Estimated by a model fitted to DFT

α-quartz SiO2, Ca-on-Si substitution adjacent to the C-on-Si substitution by surrogate HSE06 (remark: shallow levels aren't counted) -> +2/+1 thermodynamic level (from VBM) 0.44 eV
rutile TiO2, Mo atom occupying a Ti site beside K in place of one Ti atom by surrogate HSE06 (remark: shallow levels aren't counted) -> -1/-2 ionization level above the VBM 2.57 eV
wurtzite GaN, Co_i defect adjacent to the Sn_Ga substitutional defect by ML-estimated HSE06 (remark: shallow levels aren't counted) -> ε(+2/+1) referenced to the valence band edge 2.99 eV
rhombohedral LaAlO3, As on La's site next to Hf on Al's site by ML-HSE06 (remark: shallow levels aren't counted) -> ε(-1/-3) above the valence band maximum 4.74 eV